Surrogate-model predictions

According to ML-estimated HSE06, Nb on B's site next to Sr on B's site in cubic BN has a binding energy for Nb_B(+1) + Sr_B(-1) → Nb_B–Sr_B(0) of 1.38 eV.

According to surrogate HSE06, gallium in place of one beryllium atom next to phosphorus at an oxygen site in wurtzite BeO (space group P63mc) has a fixed-charge binding energy for Ga_Be(+1) + P_O(+1) → Ga_Be–P_O(+2) of -0.03 eV.